Estimates for ideal, clean interfaces

surrogate r2SCAN+rVV10 gives the Re(0001)/K2SO4(001) interface (remark: this method failed a lab check: work of separation) an interfacial work of separation of 0.5 J/m^2.
surrogate r2SCAN+rVV10 predicts that Fd-3m Bi2Ru2O7(100) on I-42d SiO2(110) (remark: this method failed a lab check: work of separation) has an interfacial work of separation of 2.5 J/m^2.
surrogate r2SCAN+rVV10 gives P4/nmm SmSF(001) on P42/nmc HfO2(001) an interfacial work of separation of 1 J/m^2.
surrogate r2SCAN+rVV10 predicts that the Hf(10-10)/CaGa2As2(10-14) interface (remark: this method failed a lab check: work of separation) has an interfacial work of separation of 2.4 J/m^2.
surrogate r2SCAN+rVV10 predicts that the Ag3PS4(100)/Ba2ZnAs2(010) interface has an interfacial work of separation of 1 J/m^2.
surrogate r2SCAN+rVV10 gives the Sc5Ge3(0001)/NiGe(101) interface an interfacial work of separation of 2.9 J/m^2.
surrogate r2SCAN+rVV10 gives Ba(110) on HfO2(210) (polar orthorhombic hafnia structure) (remark: this method failed a lab check: a work of adhesion's change between two substrates) an interfacial work of separation of 1.3 J/m^2.
surrogate r2SCAN+rVV10 predicts that the VP(10-10)/BaHCl(101) interface (remark: this method failed a lab check: work of separation) has an interfacial work of separation of 0.5 J/m^2.